Surrogate-model predictions

Fm-3m Ir(100) on Ibam Na3AgO2(110) was studied in ML-r2SCAN+rVV10 (remark: this method failed a lab check: work of separation), where its work of separation equals 1.63 J/m².
tetragonal In(001) deposited on cubic RuAl(110) was studied in ML-r2SCAN+rVV10, where its work of separation equals 2.78 J/m².
P-3m1 Ta2C(10-10) on P-3m1 Tm2O2S(0001) was studied in ML-r2SCAN+rVV10 (remark: this method failed a lab check: work of separation), where its work of separation equals 2.75 J/m².
Within ML-r2SCAN+rVV10, cubic Nb(100) deposited on orthorhombic Pd3Te2(110) is found to have a work of separation of 3.88 J/m².